Values estimated by a neural network for possibly hypothetical materials (not simulated directly):

We ran ML-r²SCAN+rVV10 on Sr2InSnSe5 in Cmc2_1 and found that its energy of formation is -1.33 eV per atom. When amorphous As38Sb8Se54 is calculated with an ML model of a learned potential, the density is 4.43 g/cm³. We ran ML-r2SCAN meta-GGA on Pt4GeZn3 in P4/mmm and found that its energy of formation is -0.49 eV per atom. When amorphous 44ZrO2–29MgO–27TiO2 (mol%) is calculated with ML-r²SCAN+rVV10 (remark: a learned potential made the glass), the density is 4.52 g/cm³. When the junction between Ba0.5Pb0.5Zr0.5Sn0.5O3 and SrTi0.25Hf0.75O3 on Ba0.5Sr0.5ZrO3(001) is calculated with an ML model of a dielectric-dependent hybrid with spin–orbit coupling (remark: this method failed a lab check), the hole barrier from the first layer into the second is 0.37 eV. We ran ML-r²SCAN+rVV10 with HSE06 band edges on F-43m ErAuSn(100) on P63mc AlN(10-10) (remark: 4f levels left out) and found that its valence offset (film less substrate) is 3.25 eV. We ran an ML model of a dielectric-dependent hybrid with spin–orbit coupling on the junction between Pb0.5Sr0.5HfO3 and Ba0.5Pb0.5Zr0.5Sn0.5O3 on SrZr0.5Hf0.5O3(001) (remark: this method failed a lab check) and found that its hole barrier from the first layer into the second is 0.53 eV. We ran ML-r²SCAN+rVV10 on R32 Ni3S2(10-11) on Pnma SrV2O6(100) (remark: this method failed a lab check) and found that its work of separation is 0.49 J/m². When ZrMo2 on ZnS(001) is calculated with ML-r2SCAN meta-GGA, the interface energy is 0.00 J/m². When monolayer MoSe2 on Ti(11-20) is calculated with ML-r²SCAN+rVV10 with HSE06 band edges (remark: this method failed a lab check), the electron barrier is 1.02 eV. When NaCl(100) on HfSiO4(101) is calculated with ML-r²SCAN+rVV10 with HSE06 band edges, the valence offset (film less substrate) is -0.19 eV. We ran ML-RPBE on an ordered InTe0.5S2.5(0 1 0) slab in P2_1/c and found that its adsorption energy of O by RPBE is 1.67 eV.